Neural-network predictions for possibly hypothetical materials (not first-principles results):

Task: estimate the ML-r²SCAN+rVV10 result for Pna21 ZnGeN2(100) on I-4 Cu2ZnSnS4(001) (remark: this method failed a lab check).
Answer: interfacial work of separation 1.70 J/m^2

Q: What does ML-r²SCAN+rVV10 give for hexagonal WB2(0001) on an orthorhombic Ag3Sn(100) substrate (remark: this method failed a lab check)?
A: The interfacial work of separation is 3.32 J/m^2.

Task: estimate the ML-r²SCAN+rVV10 result for hexagonal CuAlO2(10-10) on a cubic CdSe(110) substrate (remark: this method failed a lab check).
Answer: interfacial work of separation 0.45 J/m^2

Task: estimate the ML-r²SCAN+rVV10 result for cubic ScAl3(111) on a CsCl-type NdHg(110) substrate (remark: this method failed a lab check).
Answer: interfacial work of separation 2.06 J/m^2

Task: estimate the ML-r²SCAN+rVV10 result for orthorhombic IrSi(101) on a 1T-PtTe2(0001) substrate (remark: this method failed a lab check).
Answer: interfacial work of separation 1.23 J/m^2

Q: What does ML-r²SCAN+rVV10 give for cubic LaPt2(111) on a MAX-phase V2GaC(0001) substrate (remark: this method failed a lab check)?
A: The interfacial work of separation is 3.58 J/m^2.

Q: What does ML-r²SCAN+rVV10 give for orthorhombic VB(010) on a L12 NbRh3(100) substrate (remark: this method failed a lab check)?
A: The interfacial work of separation is 5.65 J/m^2.

Task: estimate the ML-r²SCAN+rVV10 result for P21/c LaTaO4(001) on I-42d AgGaS2(110) (remark: this method failed a lab check).
Answer: interfacial work of separation 0.94 J/m^2